Surrogate-model predictions

Within ML-r2SCAN+rVV10, PdGa (100) grown on BaHCl (001) (remark: this method failed a lab check: work of separation) is found to have a work of separation of 0.43 J/m². Within ML-r2SCAN+rVV10, Pm-3m YZn(110) on R-3c Ni3C(01-12) is found to have a work of separation of 3.77 J/m². Within ML-r2SCAN+rVV10, YAg (110) grown on MoO3 (100) (remark: this method failed a lab check: work of separation) is found to have a work of separation of 3.41 J/m². Pd(001) on La-ended La2SiO5(010) (X1 oxyorthosilicate structure) was studied in ML-r2SCAN+rVV10 (remark: this method failed a lab check: a work of adhesion's change between two substrates), where its work of separation equals 1.11 J/m². HfMo2 (110) grown on CaCl2 (110) was studied in ML-r2SCAN+rVV10 (remark: this method failed a lab check: work of separation), where its work of separation equals 0.8 J/m². Na2HgO2 (110) grown on cubic GeTe (110) was studied in ML-r2SCAN+rVV10, where its work of separation equals 0.49 J/m². Pnma CaSnO3(010) on P4/nmm BiOCl(001) was studied in ML-r2SCAN+rVV10, where its work of separation equals 0.62 J/m². MgBe2N2 (0001) grown on Ba5Ta4O15 (0001) was studied in ML-r2SCAN+rVV10, where its work of separation equals 0.8 J/m². Within ML-r2SCAN+rVV10, Cmce Ga(111) on P42/mnm Ti2N(210) is found to have a work of separation of 2.99 J/m². Within ML-r2SCAN+rVV10, Y3Ge4 (001) grown on Lu (10-11) is found to have a work of separation of 2.55 J/m². the MgO (110)–Y (0001) interface was studied in ML-r2SCAN+rVV10 (remark: this method failed a lab check: a work of adhesion's change between two substrates), where its work of separation equals 2.32 J/m². LiZnN (110) grown on Ca2Ge (100) was studied in ML-r2SCAN+rVV10, where its work of separation equals 1.38 J/m². Fd-3m CoAl2O4(100) on Cmcm AgCuS(010) was studied in ML-r2SCAN+rVV10, where its work of separation equals 1.48 J/m². Within ML-r2SCAN+rVV10, P63/mmc Lu(0001) on Fm-3m PbS(100) (remark: this method failed a lab check: work of separation) is found to have a work of separation of 2.57 J/m². Pm-3m LaPb3(100) on Cmmm Nb5B6(010) was studied in ML-r2SCAN+rVV10, where its work of separation equals 2.54 J/m². Within ML-r2SCAN+rVV10, P63/mmc LiNbO2(0001) on R-3c Ga2O3(0001) is found to have a work of separation of 2.03 J/m².